1. P4₂/mnm MgTa₂O₆(100) with a P-3m1 NiTe₂(0001) overlayer: ML-r2SCAN+rVV10 with HSE06 band edges (remark: this method failed a lab check) Schottky barrier to the conduction band 0.5 eV
2. a-Zr₂₀.₈Lu₁₂Ti₂.₅O₆₄.₇: ML-r2SCAN with HSE06's shift (remark: a learned potential made the glass; this method failed a lab check) predicted E_Tauc 4.6 eV
3. Mg₂CaSiGe₂N₆ [C2/m], at 300 K: ML-r2SCAN isotope-pure lattice thermal conductivity (LTC) 9 W/m-K
4. BaThAl [R-3m]: ML-PBEsol + spin-orbit coupling electrical resistivity at 300 K 100 μΩ cm
5. P-4m2 Si3Ge(112) [diamond structure (110)] on R-3m Ba3P2O8(0001): ML-r2SCAN+rVV10 (remark: this method failed a lab check) work of separation (WoS) 0.3 J/m2
6. HfO₃ [C2/m]: ML-r2SCAN+U+rVV10 electron effective mass m* 1.3 m_e
7. ML phosphorene in contact with Hf(0001): ML-r2SCAN+rVV10 energy per unit area to separate the interface into unrelaxed slabs 5.0 J/m2
8. Au₃CsS₂(10-10) [P-3m1]: ML-r2SCAN+rVV10 surface energy 0.3 J/m2